## C10H12N2O10Sr2 (space group P21/c)
ML-r2SCAN+rVV10 results
estimated least direct gap: 3.81 eV

## Ca3La2P2Pt7 (space group Cmmm)
ML-DFT-r2SCAN results
elastic constant (C13): 83 GPa

## TaRu₄ (space group I4/m)
ML-OFR2 results
states at Fermi level: 1.05 per eV per atom

## Ba2NiSn3S6 (space group C2/m)
ML-DFT-r2SCAN results
log moment slope with log volume: 0.21